Estimates for ideal, clean interfaces

| Crystal | Method | Remark | Result |
|---|---|---|---|
| K(110) coating on LiYF$_{4}$(112) | ML-r2SCAN+rVV10 | this method failed a lab check: a work of adhesion's change between two substrates | reversible work per unit area to separate the interface into two free surfaces 0.41 J/m² |
| CoSi$_{2}$(110) [Fm$\bar{3}$m]/AgCuS(010) [Cmcm] interface | ML-r2SCAN+rVV10 | this method failed a lab check: work of separation | work per unit area to separate the interface into two free surfaces 1.95 J/m² |
| Cmcm Nb2B3(010) on Fm-3m Pt(111) | ML-r2SCAN+rVV10 | - | work per unit area to separate the interface into two free surfaces 5.37 J/m² |
| ZnO(11$\bar{2}$0) [P6$_{3}$mc]/Sr$_{2}$Sn(100) [Pnma] interface | ML-r2SCAN+rVV10 | - | work per unit area to separate the interface into two free surfaces 1.57 J/m² |